Surrogate-model predictions

1. c-Si, Na_i interstitial paired with a Na atom at an interstitial site: estimated HSE06 (remark: shallow levels aren't counted) +2/0 level below the conduction band minimum 0.16 eV
2. HfSiO4 (I41/amd), F on O's site next to Sr on Si's site: ML-predicted HSE06 (remark: shallow levels aren't counted) transition level below conduction band (-1/-3) 0.8 eV
3. wurtzite AlN, Ag_Al-Ge_Al pair: estimated HSE06 (remark: shallow levels aren't counted) E_C − ε(-1/-3) 0.06 eV
4. HfZrO4 (Pc), extra, interstitial nitrogen atom beside substitutional nitrogen on the oxygen sublattice, an ordered alloy: estimated HSE06 (remark: shallow levels aren't counted) energy of the +5/+4 transition below the conduction band bottom 4.74 eV
5. beta-Si3N4 (P63/m), Al_Si-Se_N pair: ML-predicted HSE06 (remark: shallow levels aren't counted) 0/-2 transition level relative to the CBM (downward) 0.54 eV
6. zinc-blende GaP, first-neighbour pair formed by Mo substituting for Ga and the Ti-on-Ga substitution: ML-HSE06 (remark: shallow levels aren't counted) distance of the 0/-1 level below the conduction band 0.46 eV
7. hexagonal GaN, Nb in place of one Ga atom next to P at a Ga site: ML-HSE06 (remark: shallow levels aren't counted) CBM-referenced depth of ε(+1/0) 0.34 eV
8. 4H-SiC, interstitial N beside a Co_i interstitial: ML-estimated HSE06 (remark: shallow levels aren't counted) ε(+2/+1) measured down from the conduction band edge 2.7 eV
9. monoclinic ZrO2 (P21/c), Ba on Zr's site next to Mo on Zr's site: estimated HSE06 (remark: shallow levels aren't counted) CBM-referenced depth of ε(-2/-3) 0.28 eV
10. wurtzite ZnO, Cu on the Zn sublattice next to Nb occupying one Zn site: surrogate HSE06 (remark: shallow levels aren't counted) transition level below conduction band (+3/+2) 1.29 eV
11. zinc-blende GaAs, Zr_Ga-Li_i complex: ML-predicted HSE06 (remark: shallow levels aren't counted) +2/0 level below the conduction band minimum 0.14 eV
12. h-BN, Nb on B's site next to interstitial H: ML-HSE06 (remark: shallow levels aren't counted) distance of the +3/+1 level below the conduction band 5 eV
13. crystalline InGaZnO4, with Ga and Zn ordered in rows, Si on Zn's site next to a vacancy of In: ML-estimated HSE06 (remark: shallow levels aren't counted) distance of the +2/0 level below the conduction band 2.21 eV